tetragonal Hf3Hg4B4Pt [P41212, tetragonal] was studied in ML-r2SCAN, from the Fermi surface, where its average plasma frequency ωp equals 3.31 eV.

Within ML-r²SCAN, AmZr3Zn8Pd [R3m] is found to have a Drude plasma frequency of 2.21 eV.

Within ML-r²SCAN, hexagonal HfMg2InN3 [P-6m2, hexagonal] is found to have a Drude plasma frequency of 2.66 eV.

Within ML-r²SCAN, Tm5Sb3 [I4mm] is found to have a Drude plasma frequency of 2.86 eV.

orthorhombic Rh4Sn5 [Fmmm, orthorhombic] was studied in ML-r²SCAN, where its Drude plasma frequency equals 3.44 eV.

Within ML-r²SCAN, tetragonal Y2Pd3AuZn4 [P-4m2, tetragonal] is found to have a Drude plasma frequency of 5.09 eV.

Within ML-r²SCAN, cubic YMgZrCu [F-43m, cubic] is found to have a Drude plasma frequency of 2.86 eV.

Zr2Sc3Te6Se2 [Pm] was studied in ML-r2SCAN+rVV10, where its Drude plasma frequency equals 1.92 eV.

Ba3Y3Cr2Cu [P-62m] was studied in ML-r²SCAN, where its Drude plasma frequency equals 1.73 eV.

Sr2La2Mn3Cu14Pt3 [R3m] was studied in ML-r²SCAN, where its r2SCAN plasma frequency equals 2.63 eV.

Within an ML model of the bands' velocities (r2SCAN, with PBEsol's spin-orbit correction), orthorhombic TiSi [Pnma, orthorhombic] is found to have a r2SCAN plasma frequency of 2.37 eV.

LuNi5 [F-43m] was studied in ML-r2SCAN, from the Fermi surface, where its average plasma frequency ωp equals 3.34 eV.

Within ML-r²SCAN, tetragonal BaAuZnGe2 [I-4m2, tetragonal] is found to have a Drude plasma frequency of 4.60 eV.

Within ML-r²SCAN, orthorhombic PdCu5Au6 [Immm, orthorhombic] is found to have a Drude plasma frequency of 7.19 eV.

Within ML-r²SCAN, Sc2Co3Ru [R-3m] is found to have a Drude plasma frequency of 3.87 eV.

tetragonal CaMg2Rh2 [P4/mbm, tetragonal] was studied in ML-r²SCAN, where its Drude plasma frequency equals 3.53 eV.